Machine-learning estimates, not calculations

c-boron nitride, H–Mn complex (Hᵢ–Mnᵢ); ML-estimated hybrid DFT (HSE06); binding energy of the complex (neutral pair from neutral constituents, positive means attraction) 2.98 eV
anatase titanium dioxide, migration of the Mn interstitial, charge state +4; ML-estimated hybrid DFT (HSE06); migration barrier 1.21 eV
aluminum arsenide (AlAs), Si–Ta complex (SiAl–TaAl); ML-hybrid DFT (HSE06); binding energy of the complex (Fermi energy at mid-gap, positive means attraction) -0.2 eV
aluminum nitride (AlN), O–Sn complex (ON–SnAl); ML-predicted hybrid DFT (HSE06) (remark: shallow levels aren't counted); (0/2−) level relative to the valence band maximum 5.26 eV
fluorite-type calcium fluoride, migration of the Bi interstitial, charge state +3; surrogate DFT (r2SCAN); migration barrier 2.09 eV
4H-silicon carbide (P6₃mc, No. 186), In–Ni complex (In(C)–Niᵢ); estimated hybrid DFT (HSE06); binding energy of the complex (In(C)⁻ + Niᵢ⁰ -> (In(C)–Niᵢ)⁻, positive means attraction) 0.55 eV
CuAu-I ordered As₂GaIn, In–Na complex (In(As)–Naᵢ), an ordered alloy; ML-estimated hybrid DFT (HSE06); binding energy of the complex (In(As)⁰ + Naᵢ⁺ -> (In(As)–Naᵢ)⁺, positive means attraction) 0.28 eV
polar orthorhombic hafnium oxide (Pca2₁, No. 29), Te–Ni complex (Te(O)–Niᵢ); surrogate hybrid DFT (HSE06); binding energy of the complex (Te(O)⁰ + Niᵢ⁺ -> (Te(O)–Niᵢ)⁺, positive means attraction) 0.63 eV
hexagonal lanthanum oxide, vacancy-assisted diffusion of substitutional As on O sites, charge state +1; ML-predicted hybrid DFT (HSE06); migration barrier 1.83 eV
cuprite cuprous oxide, Br–Be complex (Br(O)–Beᵢ); estimated hybrid DFT (HSE06); binding energy of the complex (neutral pair from neutral constituents, positive means attraction) 1.11 eV
alpha-quartz SiO2 (P3221), interstitial Cu next to interstitial K; ML-predicted hybrid DFT (HSE06) (remark: shallow levels aren't counted); (2+/0) level relative to the valence band maximum 4.43 eV
titanium nitride (TiN), vacancy-assisted diffusion of substitutional Co on N sites; ML-predicted DFT (r2SCAN); migration barrier 3.57 eV
gallium phosphide (GaP), vacancy–Co complex (V(Ga)–Coᵢ); surrogate hybrid DFT (HSE06); binding energy of the complex (Fermi energy at the valence band edge, positive means attraction) 0.87 eV
germanium (Ge), Au–B complex (AuGe–BGe); ML-predicted hybrid DFT (HSE06); binding energy of the complex (Au(Ge)⁰ + B(Ge)⁻ -> (Au(Ge)–B(Ge))⁻, positive means attraction) -0.11 eV
β-silicon nitride, As–Li complex (AsN–LiSi); ML-hybrid DFT (HSE06); binding energy of the complex (Fermi energy at mid-gap, positive means attraction) 1.9 eV
HZO (HfZrO₄) (Pc, No. 7), La–vacancy complex (LaZr–VZr), an ordered alloy; ML-predicted hybrid DFT (HSE06) (remark: shallow levels aren't counted); (3−/5−) level's depth below the conduction band minimum 3.32 eV
beta-gallium oxide, Ca–vacancy complex (CaGa–VGa); ML-estimated hybrid DFT (HSE06) (remark: shallow levels aren't counted); (0/−) level relative to the valence band maximum 1.88 eV
monoclinic zirconia (P2₁/c, No. 14), vacancy–vacancy complex (VZr–VZr); ML-predicted hybrid DFT (HSE06); binding energy of the complex (V(Zr)⁰ + V(Zr)⁰ -> (V(Zr)–V(Zr))⁰, positive means attraction) 1.06 eV
magnesium oxide (MgO), Cd–Se complex (CdMg–SeO); estimated hybrid DFT (HSE06) (remark: shallow levels aren't counted); (0/−) level's depth below the conduction band minimum 0.25 eV
silicon (Si), pair made of a substitutional vanadium impurity and an interstitial N atom; ML-predicted hybrid DFT (HSE06); binding energy of the complex (neutral pair from neutral constituents, positive means attraction) 1.51 eV
zinc oxide (ZnO), Ga–I complex (GaZn–IO); ML-hybrid DFT (HSE06); binding energy of the complex (neutral pair from neutral constituents, positive means attraction) -0.68 eV
gallium nitride (GaN), Li–Y complex (LiGa–YGa); ML-hybrid DFT (HSE06); binding energy of the complex (Fermi energy at mid-gap, positive means attraction) 0.16 eV
zircon-type ZrSiO₄, Nb–Sn complex (NbZr–SnZr); surrogate hybrid DFT (HSE06); binding energy of the complex (Nb(Zr)⁻ + Sn(Zr)²⁻ -> (Nb(Zr)–Sn(Zr))³⁻, positive means attraction) -0.28 eV
sinoite (disilicon dinitride oxide), Se–Ta complex (SeO–TaSi); surrogate hybrid DFT (HSE06) (remark: shallow levels aren't counted); (+/0) level relative to the valence band maximum 4.02 eV
2H-tungsten disulfide (P6₃/mmc, No. 194), Mg–H complex (Mg(W)–Hᵢ); ML-predicted hybrid DFT (HSE06); binding energy of the complex (Mg(W)³⁻ + Hᵢ⁺ -> (Mg(W)–Hᵢ)²⁻, positive means attraction) 2.09 eV
tetragonal tin monoxide, migration of the N interstitial, charge state +1; ML-estimated hybrid DFT (HSE06); migration barrier 1.37 eV
ceria (CeO2) (Fm-3m), Nb on Ce's site next to Sc on Ce's site; estimated hybrid DFT (HSE06); binding energy of the complex (neutral pair from neutral constituents, positive means attraction) 2.73 eV
alpha-alumina, Na–Sc complex (NaAl–ScAl); ML-hybrid DFT (HSE06) (remark: shallow levels aren't counted); (0/−) level's depth below the conduction band minimum 6.79 eV
HfSiO4 (I41/amd), N migration by the interstitial mechanism, zircon-type, charge -1; ML-DFT (r2SCAN); migration barrier 1.14 eV
molybdenite (molybdenum disulfide) (P6₃/mmc, No. 194), Se–Zr complex (SeS–ZrMo); ML-predicted hybrid DFT (HSE06); binding energy of the complex (neutral pair from neutral constituents, positive means attraction) -0.06 eV
gold (Au), vacancy-assisted diffusion of substitutional Nb on Au sites; ML-estimated DFT (r2SCAN); migration barrier 0.91 eV
C (Fd-3m), Sb on C's site next to Sn on C's site; ML-predicted hybrid DFT (HSE06); binding energy of the complex (Fermi energy at the valence band edge, positive means attraction) -3.04 eV